These calculated values have been blurred a little, so none is exact

| crystal | symmetry | case | theory | result |
|---|---|---|---|---|
| silicon | - | nearest-neighbour configuration of a single P atom replacing Si and the Au-on-Si substitution | approximate HSE06 | thermodynamic charge transition level (0/-1) from the valence band 1.02 eV |
| monoclinic ZrO2 | P21/c | O vacancy paired with the O vacancy | approximate HSE06 | thermodynamic charge transition level (+2/+1) from the valence band 3.57 eV |